Machine-learning estimates, not calculations

Within surrogate r²SCAN+rVV10, P6/mmm LaCu2(10-11) on P-6m2 MoP(0001) is found to have a work of separation of 3.32 J m-2.
Within surrogate r²SCAN+rVV10, a copper(100)/tungsten mononitride (10-10) junction is found to have a work of separation of 2.2 J m-2.
a holmium nitride (100)/zinc tungstate (111) junction was studied in surrogate r²SCAN+rVV10, where its work of separation equals 1.14 J m-2.
an yttrium hexaboride (111)/Pt$_2$Si$_3$(0001) junction was studied in surrogate r²SCAN+rVV10, where its work of separation equals 2.06 J m-2.
Pbcn Mo2C(010) on P63/m AcCl3(10-10) was studied in surrogate r²SCAN+rVV10 (remark: this method failed a lab check: work of separation), where its work of separation equals 1.19 J m-2.
a Ti$_2$InN(0001)/scandium fluoride (110) junction was studied in surrogate r²SCAN+rVV10 (remark: this method failed a lab check: work of separation), where its work of separation equals 1.2 J m-2.
a Zr$_5$Si$_3$(0001)/Co$_2$FeAl(111) junction was studied in surrogate r²SCAN+rVV10, where its work of separation equals 4.15 J m-2.
Within surrogate r²SCAN+rVV10, a Sr$_2$Ru$_3$O$_{10}$(100)/copper(100) junction is found to have a work of separation of 1.8 J m-2.